Q: What does ML-HSE06 + spin-orbit coupling give for the GaAs1−xSbx (x = 0.625)–InxAl1−xP (x = 0.625) heterointerface, pseudomorphic on GaAs(110) (remark: this method failed a lab check)?
A: The barrier height for electrons going from GaAs0.375Sb0.625 to In0.625Al0.375P is 0.16 eV.

Task: estimate the ML-HSE result for GeSeS (space group I41/acd).
Answer: estimated energy band gap 2.70 eV

Task: estimate the ML-r²SCAN result for ScCu4Zn8 (space group P321).
Answer: ω_p 4.75 eV

Q: What does ML-HSE give for a Zn(NO3)2(110) slab (space group Pa-3) (from the bulk band edges)?
A: The VBM depth below vacuum is 9.58 eV.

Task: estimate the ML-r²SCAN result for Y13Al2 (space group P-1).
Answer: ω_p 1.26 eV

Q: What does ML-PBEsol + spin-orbit coupling give for ScC (space group P-6m2)?
A: The resistivity ρ at 300 K is 33.9 uOhm cm.

Task: estimate the ML-r2SCAN with HSE06's shift result for amorphous Ta0.44Ca0.3Al0.26Ox (remark: a learned potential made the glass; this method failed a lab check).
Answer: estimated Tauc gap 5.10 eV

Q: What does ML-r²SCAN give for amorphous SiO2/HfO2 with an oxide layer of 50% Ba and 50% Th (remark: a learned potential made the glass; this method failed a lab check; the HfO2 is largely crystalline)?
A: The ΔV_T is -0.938 V.

Q: What does ML-r2SCAN+U give for a Cd2Nb2O7(112) slab (space group C2/m) (from the bulk band edges)?
A: The VBM depth below vacuum is 7.69 eV.

Task: estimate the ML-GW (G₀W₀@r2SCAN) result for betaII-Li3VO4.
Answer: estimated energy band gap 7.06 eV

Task: estimate the ML-r2SCAN+rVV10 result for Li3Tm2In3S9 (space group C2221).
Answer: isotopically pure average lattice thermal conductivity at 300 K (r2SCAN, BTE) 1.89 W/m·K

Q: What does ML-r2SCAN+U give for Co2CdO4 (space group I41/amd)?
A: The heat of formation is -1.23 eV atom⁻¹.

Q: What does ML-r²SCAN give for Hf7Zr4Al4PdRh6 (space group P4mm)?
A: The K_0 is 152 GPa.

Q: What does ML-GGA-PBEsol give for a Sc12C13(10-11) slab (space group R-3)?
A: The work function φ is 3.17 eV.

Q: What does ML-r²SCAN give for amorphous Se0.83Sb0.1Si0.07 (remark: a learned potential made the glass)?
A: The static dielectric constant is 10.7.

Q: What does ML-r²SCAN give for the W(Nb) alloy at 900 K?
A: The Gibbs free energy of grain boundary segregation is -0.29 eV.

Q: What does ML-r²SCAN give for Al at infinite dilution in Ta (space group P6/mmm)?
A: The solution energy E_sol (elemental solute reference) is -0.61 eV.

Q: What does ML-r²SCAN give for amorphous La0.48Si0.42Sc0.1Ox (remark: a learned potential made the glass)?
A: The estimated E_gap (incl. tail states) is 4.49 eV.

Task: estimate the ML-r²SCAN result for a Rh2RbS3(0001) slab (space group P-3m1).
Answer: VBM depth below vacuum 1.85 eV

Task: estimate the ML-r²SCAN result for MgAuSb4 (space group P21/c).
Answer: ω_p 3.75 eV

Q: What does an ML model of a learned potential give for amorphous Ge0.85Al0.1Sc0.05Ox?
A: The mass density (ρ) is 3.17 g/cm^3.

Task: estimate the ML-r²SCAN result for a pair of Sr_Zn and Zn_Sr antisite defects in SrZn(SO3)2 (space group P21/c) (charge: 0).
Answer: total energy change on exchanging the positions of two nearby atoms 2.10 eV

Q: What does ML-r²SCAN give for Zr3BeO (space group Cmcm)?
A: The estimated energy band gap is 0.00 eV.

Task: estimate the ML-r2SCAN+rVV10 with HSE06 band edges result for P63mc CuI(10-10) on P21/m V2O5(001).
Answer: barrier height for holes going from CuI to V2O5 2.15 eV